Surrogate-model predictions

cubic LaSe (100) with a tetragonal RuO2 (100) overlayer by ML-estimated r2SCAN+rVV10 → work of separation 3.15 J/m²
orthorhombic SrSn (001) with a cubic LaZn (100) overlayer by ML-estimated r2SCAN+rVV10 → work of separation 1.43 J/m²
monoclinic Co2Al9 (001) with a tetragonal WSi2 (001) overlayer by ML-estimated r2SCAN+rVV10 → work of separation 3.71 J/m²
Al(111) on TiAl-ended Ti3AlN(001) (antiperovskite structure) by ML-estimated r2SCAN+rVV10 (remark: this method has passed no lab check, and failed one on pairs that react) → work of separation 2.43 J/m²
cubic SrHg (100) with a tetragonal TaP (001) overlayer by ML-estimated r2SCAN+rVV10 → work of separation 2.7 J/m²
hexagonal AuSn (0001) with a tetragonal YSi2 (101) overlayer by ML-estimated r2SCAN+rVV10 → work of separation 2.35 J/m²
orthorhombic TaNi3 (010) with a cubic TiRu (100) overlayer by ML-estimated r2SCAN+rVV10 → work of separation 6.11 J/m²
cubic LiAlGe (110) with a tetragonal CuInSe2 (110) overlayer by ML-estimated r2SCAN+rVV10 → work of separation 1.49 J/m²
orthorhombic RuGa2 (111) with a monoclinic Ga2O3 (100) overlayer by ML-estimated r2SCAN+rVV10 → work of separation 0.77 J/m²
tetragonal LaSF (101) with a cubic SmRh (100) overlayer by ML-estimated r2SCAN+rVV10 (remark: this method failed a lab check: work of separation) → work of separation 1.9 J/m²
tetragonal Gd2BiO2 (001) with a cubic Pd (111) overlayer by ML-estimated r2SCAN+rVV10 → work of separation 3.74 J/m²
Immm Nb3B4(001) on I4/mmm Gd2BiO2(103) by ML-estimated r2SCAN+rVV10 → work of separation 2.54 J/m²
tetragonal MgH2 (100) with a cubic PaN (111) overlayer by ML-estimated r2SCAN+rVV10 (remark: this method failed a lab check: work of separation) → work of separation 2.01 J/m²
hexagonal TaB2 (0001) with a hexagonal Tb (10-11) overlayer by ML-estimated r2SCAN+rVV10 → work of separation 4.42 J/m²
Fm-3m Pd(111) on P-421m BaS3(001) by ML-estimated r2SCAN+rVV10 (remark: this method failed a lab check: work of separation) → work of separation 1.84 J/m²
Cmcm YGe3(021) on P63/mmc MgMoN2(10-12) by ML-estimated r2SCAN+rVV10 (remark: this method failed a lab check: work of separation) → work of separation 1.78 J/m²
orthorhombic BaTiO3 (010) with a cubic YB6 (110) overlayer by ML-estimated r2SCAN+rVV10 (remark: this method failed a lab check: work of separation) → work of separation 1.99 J/m²
orthorhombic NaMgF3 (010) with an orthorhombic BaCO3 (101) overlayer by ML-estimated r2SCAN+rVV10 → work of separation 0.72 J/m²
rhombohedral TlBiS2 (0001) with a tetragonal TiAlN2 (001) [rock salt (100)] overlayer by ML-estimated r2SCAN+rVV10 (remark: this method failed a lab check: work of separation) → work of separation 0.56 J/m²
Pm-3m Ni3Ge(111) on P63/mmc Pt2B(10-10) by ML-estimated r2SCAN+rVV10 → work of separation 3.61 J/m²
tetragonal Na2HgO2 (001) with a trigonal Ta2C (0001) overlayer by ML-estimated r2SCAN+rVV10 (remark: this method failed a lab check: work of separation) → work of separation 0.4 J/m²
orthorhombic AgCd2GaS4 (010) with an orthorhombic Cu2CdSiSe4 (010) overlayer by ML-estimated r2SCAN+rVV10 → work of separation 0.81 J/m²
tetragonal CaGeN2 (110) with an orthorhombic Ga (001) overlayer by ML-estimated r2SCAN+rVV10 (remark: this method failed a lab check: work of separation) → work of separation 1.29 J/m²
C2/c LaNbO4(110) on P-3m1 La2O3(0001) by ML-estimated r2SCAN+rVV10 → work of separation 1.14 J/m²